Estimates, from a fitted model

For each compound: ML-estimated incompressibility [GPa]; ML-estimated volume per atom [Å³/atom]; ML-estimated total thermal conductivity [W/(m K)]; ML-estimated formation enthalpy [eV per atom]; ML-estimated coefficient of thermal expansion [10⁻⁶/K]
Ce7Sc2Bi2Pd5: 65, 26, 0.95, -0.84, 14
Fe0.9Al0.1HO2: 135, 8.7, 6.2, -1.57, 11
InSnO: 59, 21, 20.7, -0.99, 14
Pd12As5 (No. 146): 149, 15.2, 10.2, -0.41, 14
Li16Mg4Nb2O21Sn2: 101, 9.4, 2.21, -2.48, 17
Zn0.94Be0.06Te: 52, 28, 6.5, -0.59, 8
Ti2O: 191, 12.2, 27.6, -1.96, 10
SrH4SeO6: 36.3, 11.5, 1.07, -1.47, 22
Cr2GeO4: 133, 11.1, 3.61, -2.06, 8
Mo4CrSi3: 235, 13.8, 12.6, -0.39, 9
Pt5Se3.95S0.05: 142, 18.3, 13.9, -0.29, 10
Sr2NiO2Zn2Se2: 65, 17.7, 2.05, -1.75, 16
BMoTi (No. 63): 231, 12.2, 47.8, -0.64, 6.6
Y0.16In0.84Te: 31.3, 32, 0.64, -0.60, 19
GdGe12Ru4 (No. 204): 134, 17.1, 3.40, -0.33, 11
Pd15Pt2: 207, 14.8, 64, -0.03, 11